Machine-learning estimates for known or invented materials.

With ML-r²SCAN, we obtain for SnMn9 (Immm) an enthalpy of formation of 0.01 eV/atom.

With ML-r2SCAN with HSE06 band edges, we obtain for Ti3Pt5 in contact with Si(110), with interfacial Ca (remark: this method failed a lab check) an n-type barrier height of 0.51 eV.

With ML-r2SCAN with HSE06 band edges, we obtain for Y_Mg in ordered Mg0.25Zn0.75S (I-42m) (remark: further charges may be stable) a (−/0) charge transition level above the VBM of 3.53 eV.

Calculations on BaPd2Ge (R-3m) with ML-GGA-PBEsol yield an elastic shear modulus of 23.5 GPa.

Calculations on the (1 0 0) CrScO4 surface (I4_1/amd) with an ML model of the study of adsorption in HSE06+D4 (starting from r2SCAN's structures) yield an E_ads(S) from HSE06+D4 of 0.69 eV.

Calculations on CaHfO3/KNb0.5Ta0.5O3, (001) orientation, at the in-plane lattice constant of PbHf0.5Ti0.5O3 with an ML model of a dielectric-dependent hybrid+SOC (remark: this method failed a lab check) yield a valence-band offset (CaHfO3 minus KTa0.5Nb0.5O3) of -0.39 eV.

With ML-r²SCAN, we obtain for TiNi2Ga in contact with diamond(111) an interfacial energy of 3.12 J/m^2.

With ML-r²SCAN, we obtain for AgAu3Sr2Ge4 (P-4m2) a bare plasma frequency ωpl of 5.03 eV.

Calculations on Sr11Ba (P6/mmm) with ML-r²SCAN yield a predicted electronic band gap of 0.00 eV.

With ML-HSE, we obtain for PbMo6Se8 (Immm) a predicted electronic band gap of 0.13 eV.

With ML-r²SCAN, we obtain for Mg2H3Al (P-3m1) an elastic shear modulus of 31.4 GPa.

Calculations on V_O (q = 0) in MnInO5As (C2/c) (O-rich) with ML-r2SCAN+U yield a defect formation enthalpy ΔHf of 2.49 eV.

Calculations on the MoO2(100) (tugarinovite type)–Al3Sc(111) interface with ML-r2SCAN+rVV10 (remark: this method failed a lab check) yield a W_sep of 2.10 J/m^2.

With ML-r2SCAN with HSE06 band edges, we obtain for Te_i in BiMg2KTe (Pnma) (in the growth regime where the defect forms most readily) (remark: further charges may be stable) an energy of defect formation with the Fermi level at the gap centre of 1.92 eV.

Calculations on a-SiCNH (atomic ratio Si:C:N:H = 50:5:34:11, 2.020 g/cc) with ML-r2SCAN+rVV10 (remark: a learned potential made the glass) yield an elastic modulus of 99 GPa.

Calculations on Lu0.8Si0.2O1.6/Ge with ML-r2SCAN with hybrid band edges (remark: a learned potential made the glass; this method failed a lab check) yield an electron injection barrier of 3.01 eV.

Calculations on V_Nb in Nb2O5 (Pmmn) with ML-HSE (remark: further charges may be stable) yield a (−/0) charge transition level above the VBM of 1.64 eV.

With ML-r²SCAN, we obtain for TbSO5H (P2_1/c) (at T = 300 K) an isotopically pure lattice thermal conductivity of 2.72 W/(m·K).

Calculations on the (0 1 0) surface of Fe2(CH4N2S)2(NO)4(S2O3) (P-1) with ML-r²SCAN yield a DFT-r2SCAN adsorption energy of atomic hydrogen of 0.41 eV.

With ML-r²SCAN, we obtain for amorphous Al54Se38Mg8 oxide (remark: a learned potential made the glass) an E_form of -2.49 eV/atom.

With ML-r²SCAN, we obtain for Mg8LiGe4 (Pm-3m) a bare plasma frequency ωpl of 3.14 eV.

With ML-r2SCAN and r2SCAN+rVV10, we obtain for CuYS2 (Pnma) a total (electronic + ionic) dielectric constant of 13.9.

With ML-r²SCAN, we obtain for AgErGe (P-62m) an enthalpy of formation of -0.71 eV/atom.

With ML-r²SCAN, we obtain for Ga2MgTe4 (I-4) a r2SCAN electronic dielectric constant of 7.60.

With ML-r2SCAN with HSE06 band edges, we obtain for Mo_As in AlAs (F-43m) (remark: further charges may be stable) a (−/0) charge transition level above the VBM of 1.30 eV.

With ML-DD-RSH-CAM, we obtain for Cl on S's site in Zn2OS (I-42d) (remark: further charges may be stable) a (0/+) charge transition level above the VBM of 3.34 eV.

Calculations on LaScO3/LaSc0.25Ga0.75O3, (001) orientation, at the in-plane lattice constant of BiInO3 with an ML model of a dielectric-dependent hybrid+SOC (remark: this method failed a lab check) yield a valence-band offset (LaScO3 minus LaGa0.75Sc0.25O3) of -0.04 eV.

Calculations on ScH2 on CdS(000-1) with ML-r2SCAN with HSE06 band edges (remark: this method failed a lab check) yield an n-type barrier height of 0.17 eV.

With ML-r²SCAN, we obtain for RhAu4Sr5 (P4/mmm) a bare plasma frequency ωpl of 4.63 eV.

Calculations on Na7Mn7Te29PtSe (P-4m2) with ML-r2SCAN+rVV10 yield a bare plasma frequency ωpl of 2.13 eV.

Calculations on In2Mo2O7 (Fdd2) with ML-r2SCAN+U (remark: without LO-TO splitting) yield a highest-frequency Γ mode without LO–TO splitting of 793 1/cm.

With ML-r²SCAN, we obtain for the (11-23) surface of K2Ta15O32 (R-3) a WF of 4.03 eV.